Q: What does ML-r2SCAN+U and HSE06 give for Ag2MnCl4 (Pbam)?
A: The εs is 9.6.

Task: estimate the ML-r2SCAN+U and HSE06 result for Ta3Mo(PO4)6 (Pc).
Answer: εs 8.8

Task: estimate the ML-r2SCAN and r2SCAN+rVV10 result for Na6Sr6AlGaSb8 (P3m1).
Answer: εs 14.6

Q: What does ML-r2SCAN and r2SCAN+rVV10 give for Tl2YBiSe4 (P2/m)?
A: The εs is 47.6.

Task: estimate the ML-r2SCAN+U and PBEsol+U result for CaCo2(PO4)2 (P-1).
Answer: εs 7.9

Task: estimate the ML-r2SCAN+U, with HSE06's ε∞ result for LuGaO3 (P63/mmc).
Answer: εs 17.1

Q: What does ML-r2SCAN give for SnGeNb2(PO4)6 (R3)?
A: The εs is 8.8.

Q: What does ML-r2SCAN give for Ca3ZnGa4O10 (Cm)?
A: The εs is 11.5.